- cubic SrTl (110)/orthorhombic Ge2ON2 (110): ML-r2SCAN+rVV10 with HSE06 band edges (remark: this method failed a lab check) Schottky barrier height for electrons 1.27 eV
- D03 Fe3Si (110)/monoclinic Cu2SnS3 (010): ML-r2SCAN+rVV10 with HSE06 band edges (remark: this method failed a lab check) Schottky barrier height for electrons -0.17 eV
- CsCl-type PrMg (110)/β-TeO3 (0001): ML-r2SCAN+rVV10 with HSE06 band edges (remark: this method failed a lab check; 4f levels left out) Schottky barrier height for electrons -0.32 eV
- cubic ZrN (100)/monoclinic Cu2SiS3 (010), lattice match 2: ML-r2SCAN+rVV10 with HSE06 band edges (remark: this method failed a lab check) Schottky barrier height for electrons 1.29 eV